Machine-learned estimates follow: all values approximate what the named method would give, and none is a calculation or measurement. Some random noise has been added.

ML-predicted r2SCAN puts the work of adhesion (energy per area to part the interface into relaxed surfaces, leaving the impurity where the energy is lower) for TiN(001) on WC-ended W2C(110) (ζ-Fe2N structure) with 6.3 atoms/nm² of N trapped beneath the film (remark: not checked against measurements) at 0.8 J/m².
Note that the ML-predicted HSE06 pairing energy (isolated neutral defects minus neutral pair, positive if bound) for the first-neighbour pair formed by the Cu-on-Al substitution and a single Se atom replacing O in θ-Al2O3 is about 1.58 eV.
Within ML-predicted HSE06, the interstitial trapping energy (energy before capture minus energy after, neutral charge states throughout) for the defect in Si (Fd-3m) made by adding the Mn_i defect to a vacant site bordered by one Se in substitutional positions comes to 3.0 eV.
Property: binding energy (separated minus paired, all defects neutral); system: B occupying one Mo site as a nearest neighbour of N substituting for S in monolayer MoS2; ML-predicted HSE06 value: about 1.4 eV.
At the ML-predicted r2SCAN level, the bulk-to-interface transfer energy (dopant energy at the best interface site minus that in the semiconductor) for the W_i defect at the Hf2Cu/Si(110) interface (remark: an idealized interface) is -3.3 eV.
At the ML-predicted HSE06 level, the interstitial trapping energy (energy before capture minus energy after, neutral charge states throughout) for Hf at an interstitial site trapped by a cluster of three Al substituted next to a vacancy in germanium is about 2.2 eV.
For Pd(001) on tugarinovite-type MoO2(-101) with 1/3 ML of S where the two meet (remark: this method has passed no lab check, and failed one on pairs that react), the interfacial work of separation (both surfaces relaxed, impurity retained by the one that binds it more strongly) expected from ML-predicted r2SCAN+rVV10 is 0.3 J/m2.
ML-predicted HSE06 predicts the pair binding energy (energy of the isolated neutral defects minus that of the neutral pair) for one B atom in place of a host Si atom with an extra Fe atom between lattice sites as its nearest neighbour in β-Si3N4 to be 4.6 eV.
The solute segregation energy (energy with the dopant at its preferred interface site less that with it in the semiconductor) obtained with ML-predicted r2SCAN for Sn on the Si sublattice at the interface between V3Ge and Si(111) (remark: an idealized interface) is -0.41 eV.
As for a pair of adjacent defects in In0.5Ga0.5As, with In and Ga in alternate (001) planes (the real alloy is mostly random) comprising Ru at a site normally held by Ga and Se occupying one As site, the binding energy (drop in energy from two distant neutral defects to one neutral pair) with ML-predicted HSE06 comes out at about 0.3 eV.
Estimated relaxed film-substrate work of separation for the CuAu(101)-on-calcium hexaboride-type YB6(111) interface carrying 5.2 atoms/nm² of H (remark: not checked against measurements) (ML-predicted r2SCAN): about 1.04 J/m2.
